A fitted model's guesses for materials that may not exist (not first-principles results):

compound; space group; case; functional; result
Sc4Pt2Ga; R-3m, #166; -; ML-r2SCAN meta-GGA; optical reflectivity R at 633 nm 48.4 %
AgV2Te4; I41/amd, #141; -; ML-r2SCAN+rVV10; energy advantage of parallel spin alignment over the best alternative arrangement 12 meV per magnetic atom
Mg8In; I4/mmm; -; ML-r2SCAN meta-GGA; average sound velocity 3.30 km/s
ZrIr3Al4; P4/mmm; -; ML-r2SCAN meta-GGA; αs (opaque sample) 43.3 %
KAg7BiAs7O32; C2/c; -; ML-r2SCAN+U and HSE06; position of the strongest infrared absorption band 748 cm^-1
Bi14CSb8O7; P4bm, #100; -; ML-r2SCAN+rVV10; estimated electronic band gap Eg with SOC included 0.00 eV
C3S; P63mc, #186; Mg_i defect; ML-r2SCAN, against HSE06's band edges; deepest defect level measured from the nearest band edge 1.05 eV
Nd2SiGe6; C2/m; -; ML-r2SCAN meta-GGA; product of resistivity and electron mean free path along the most favourable axis 28.6 ×10⁻¹⁶ Ω m²
Mg30ZnTiO32; P4/mmm, #123; -; ML-r2SCAN+U shifted to the HSE06 gap; estimated onset energy in excess of the band gap Eg 2.394 eV
Sr2MgZn6; P-3m1, #164; -; ML-r2SCAN meta-GGA; imaginary part of the dielectric constant due to interband transitions at 1.5 eV 22.8
Pnma Ca2Si(001) on R-3c AlF3(01-12); -; -; ML-r2SCAN+rVV10; interface dipole potential step ΔV -2.27 eV
CsAl3S5; P21/c; -; ML-HSE06 hybrid DFT; estimated electronic band gap Eg with SOC included 4.62 eV